Surrogate-model predictions

Crystal & Method & Remark & Ideal work of separation (W_sep) [J m-2] \\
\hline
Pd4S (100) on a Zr (0001) substrate & surrogate r2SCAN+rVV10 & - & 4.72 \\
Ba3W2O9 (11-20) on a RuAs2 (010) substrate & surrogate r2SCAN+rVV10 & - & 0.36 \\
Nb (110) on a ZnAl2Te4 (100) substrate & surrogate r2SCAN+rVV10 & this method failed a lab check: work of separation & 1.68 \\
P63/mmc AuSn(10-10) on Pm-3m Ti3InN(100) & surrogate r2SCAN+rVV10 & - & 2.29 \\